Rough figures, taken from calculations and perturbed at random

Formula	Space group	System	Method	Remark	Result
baddeleyite (ZrO2)	-	C(O)–Ta(Zr)	approximate HSE06 hybrid DFT	the host may rearrange around C_O–Ta_Zr(+7); C_O–Ta_Zr(+7) may not be converged; C_O(+6) may not be converged	association energy for Fermi level at the host's own trapped hole's level (isolated defects minus complex) -1.2 eV
monoclinic HfO2	-	Mg(Hf)–Si(Hf)	approximate HSE06 hybrid DFT	-	association energy for Mg(Hf) (q = -2) + Si(Hf) (q = 0) ⇌ (Mg(Hf)-Si(Hf)) (q = -2) (isolated defects minus complex) 0.35 eV
β-Ga2O3	-	Sn(Ga)–H(i)	approximate HSE06 hybrid DFT	-	association energy for Sn(Ga) (q = +1) + H(i) (q = +1) + 2 e⁻ ⇌ (Sn(Ga)-H(i)) (q = 0) (isolated defects minus complex) 0.28 eV
sapphire (Al2O3)	-	Hf(Al)–La(Al)	approximate HSE06 hybrid DFT	Hf_Al–La_Al(+3) may not be converged	association energy for Hf(Al) (q = +1) + La(Al) (q = +2) ⇌ (Hf(Al)-La(Al)) (q = +3) (isolated defects minus complex) -0.6 eV
HfZrO4	Pc	Sc on Hf's site next to Y on Hf's site, an ordered alloy	approximate HSE06 hybrid DFT	the host may rearrange around Sc_Hf–Y_Hf(+2); the host may rearrange around Sc_Hf(+1); the host may rearrange around Y_Hf(+1)	association energy for Sc(Hf) (q = +1) + Y(Hf) (q = +1) ⇌ (Sc(Hf)-Y(Hf)) (q = +2) (isolated defects minus complex) 0.37 eV